These calculated values have been blurred a little, so none is exact

Sc2O3 (Ia-3), Mn migration by the interstitial mechanism, bixbyite, charge +2, unpaired electrons: 5 | approximate HSE06 | migration barrier (in all three dimensions): 1.54 eV
alpha-GaN, P on N's site next to interstitial H | approximate HSE06 | binding energy in the neutral charge state: -0.03 eV
wurtzite ZnO, lithium interstitial beside a Li_Zn substitution | approximate HSE06 (remark: Li_Zn probably holds its hole too weakly here) | binding energy (attraction positive) for Li_Zn(-1) + Li_i(+1) → Li_Zn–Li_i(0): 0.48 eV
4H-SiC (P63mc), complex of one C atom in an interstitial position and Sc substituting for Si at nearest-neighbour separation | approximate HSE06 | (0/-1) level measured from the valence band maximum: 2.19 eV
wurtzite AlN, Ni on interstitial sites in the 0 charge state | approximate r2SCAN | kinetic barrier to long-range diffusion (within the (0 0 1) plane): 0.98 eV
zinc-blende GaSb, Be in place of one Ga atom paired with a V_Sb vacancy | approximate HSE06 (remark: v_Sb can rearrange into a lower defect) | energy gain upon Be_Ga(-1) + v_Sb(+1) → Be_Ga–v_Sb(0): 0.33 eV
tetragonal SrTiO3 (I4/mcm), Al_Ti substitutional defect paired with Na substituting for Sr at nearest-neighbour distance | approximate HSE06 (remark: sensitive to the host's soft mode; the perfect host can distort, which the reference lacks; the host may rearrange around Al_Ti–Na_Sr(0)) | pair binding energy (Al_Ti(+1) + Na_Sr(-1) → Al_Ti–Na_Sr(0)): 0.44 eV
MgO (Fm-3m), F_O-Ti_Mg pair | approximate HSE06 | depth of the +1/0 level below the CBM: -0.05 eV
zinc-blende ZnS (F-43m), vacancy of Zn next to interstitial H | approximate HSE06 | binding energy with pair and constituents neutral: 3.17 eV
silicon, Ge substituting for Si paired with a vacancy on the Si site | approximate HSE06 (remark: the host may rearrange around Ge_Si–v_Si(-2)) | location of ε(-1/-2) above the valence band edge: 1.34 eV
diamond-cubic Ge (Fd-3m), S on Ge's site next to interstitial O | approximate HSE06 | energy of the +2/+1 transition above the valence band top: 0.22 eV
monoclinic HfO2, nearest-neighbor pair of a Li atom at an interstitial site and C at an O site | approximate HSE06 | (0/-1) level measured from the valence band maximum: 2.79 eV